# Values estimated by a neural network for materials that may not exist (not first-principles results)

TiZr2Tc8 [C2/m] by ML-r2SCAN meta-GGA -> modulus of elasticity in shear 84 GPa
CsCuHfTe3 [Cmcm] by ML-r2SCAN meta-GGA -> modulus of elasticity in shear 17.9 GPa